ML estimates (not calculations)

Calculations on MgBaO2 [I-4] with ML-DFT-r2SCAN yield an electronic permittivity by r2SCAN of 3.50.